* AgCd₄P₁₁ in F-43m: ML-HSE06 predicted energy gap 0.40 eV
* Be₇Si₇Bi₂As₁₆ in P-4: ML-HSE06 predicted energy gap 0.39 eV
* AlFe₄SnIr in P4/mmm: ML-HSE06 predicted energy gap 0.00 eV
* ordered Rb₀.₅K₀.₅ScS₂ in P-6m2: ML-HSE06 predicted energy gap 2.84 eV
* Cr3NiB2 in Pmmm: ML-HSE06 predicted energy gap 0.00 eV
* HoGeTe₃ in P-31m: ML-GW (G0W0 from r2SCAN) (remark: 4f levels left out) predicted energy gap 1.56 eV
* C₁₇Li₁₈O in P-1: ML-HSE06 predicted energy gap 2.47 eV
* In₁₆O₇TeF₃₂ in P1: ML-HSE06 predicted energy gap 2.43 eV